Zr impurity in Ru at T = 550 K; ML-DFT-r2SCAN; free energy of segregation to grain boundaries: -0.65 eV
Ba4Au3Ga (space group Pmm2, No. 25), neutral v_Ba, under barium-rich conditions; ML-DFT-r2SCAN; formation energy: 1.80 eV
Cs2MnP4O12 (space group P2_1/c, No. 14), oxygen diffusion via vacancies, ion charge: -2, path: the easiest; ML-HSE06 on a learned potential's paths; migration barrier: 0.82 eV
P2_1/m Ta2Se3 (10-1)/Pm-3m TiTc (100), fit 4; ML-r2SCAN+rVV10 (remark: this method failed a lab check); work of separation: 2.30 J/m²
Cd(VS)2(PS4)2 (space group Fdd2, No. 43), cadmium diffusion via vacancies, ion charge: 2, path: the easiest; ML-r2SCAN+U on a learned potential's paths; migration barrier: 1.42 eV
R3c BiAlO3 (11-20)/F-43m ZnSe (110); ML-r2SCAN+rVV10 (remark: this method failed a lab check); work of separation: 1.06 J/m²
Ce (001)/AlN (11−20) interface; ML-r2SCAN+rVV10 with HSE06 band edges; electron barrier: 2.35 eV
(20-1) NaAgGeTe2 surface (space group C2/m, No. 12); ML-r2SCAN+rVV10; surface energy: 0.31 J/m2
ML WSe2 contacted by ZrSiS; ML-r2SCAN+rVV10 with HSE06 band edges (remark: this method failed a lab check); electron barrier: 1.35 eV
P6_3mc ZnO (10-10)/Cc Cu2SiSe3 (010); ML-r2SCAN+rVV10 (remark: this method failed a lab check); work of separation: 1.21 J/m²
SiPN3 (space group P42/n); ML-DFT-r2SCAN; static dielectric constant: 6.9
KNa2LaP2S8 (space group P2_1/c, No. 14); ML-r2SCAN+rVV10; bulk modulus: 25.6 GPa
Os3Ni on amorphous ZrO2; ML-DFT-r2SCAN (remark: a learned potential made the glass; this method failed a lab check); effective work function: 4.49 eV
two-layer InSeBr slab; ML-r2SCAN+rVV10 (remark: this method failed a lab check); work of separation: 0.204 J/m²
amorphous La–As–Te (8 at.% La, 10 at.% As and 82 at.% Te); ML-r2SCAN+rVV10 (remark: a learned potential made the glass); formation energy: -0.06 eV/atom
RuRhBiGe (space group F-43m, No. 216); ML-DFT-r2SCAN; formation energy: -0.01 eV/atom
Sc5O4N (space group I4/m), (231) surface; ML-DFT-r2SCAN; surface energy: 1.37 J/m2
Mg4AuPt15 (space group P4/mmm, No. 123); ML-DFT-r2SCAN; estimated band gap: 0.00 eV
(10-1) Gd2Bi4O9 surface (space group P-1, No. 2), from the bulk band edges; ML-DFT-r2SCAN; ionization energy: 4.72 eV
ML PdSe2 contacted by Sb (0001); ML-r2SCAN+rVV10; unrelaxed work of separation: 0.32 J/m²
bilayer PbBi2Se2S2; ML-r2SCAN+rVV10 (remark: this method failed a lab check); work of separation: 0.286 J/m²
Li7TaO6 (space group R3), Ho on Li's site; ML-r2SCAN with HSE06 band edges (remark: further charges may be stable; 4f levels left out); transition level above valence band (+1/0): 5.22 eV
LaAlxY1−xO3 (x = 0.75)/LaYO3 interface on a (001) AgTaO3 substrate; an ML model of a dielectric-dependent hybrid+SOC (remark: this method failed a lab check); hole barrier from the first layer into the second: 0.01 eV
W (110)/MgTiO3 (10−14) interface; ML-r2SCAN+rVV10 with HSE06 band edges; electron barrier: 0.95 eV